Surrogate-model predictions

Within ML-estimated HSE06, Asᵢ migration in HfO₂ (Pca2₁) (polar orthorhombic, singly positive) is found to have a migration barrier of 1.27 eV.

A calcium–silicon defect pair (Ca_Ga–Si_Ga) in beta-Ga₂O₃ was studied in estimated HSE06, where its Eb (Ca_Ga (q = 0) + Si_Ga (q = +1) → (Ca_Ga-Si_Ga) (q = +1), positive = bound) equals 0.33 eV.